Rough figures, taken from calculations and perturbed at random

| Compound | System | Theory | Remark | +8/+4 thermodynamic level (from VBM) [eV] |
|---|---|---|---|---|
| monoclinic HfO2 | 1NN complex of the S-on-O substitution with Si substituting for Hf | approximate HSE06 | the host may rearrange around S_O–Si_Hf(+8); S_O–Si_Hf(+8) may not be converged; S_O–Si_Hf(+4) has rearranged away from the named sites; a level of S_O–Si_Hf may be missing | 0.51 |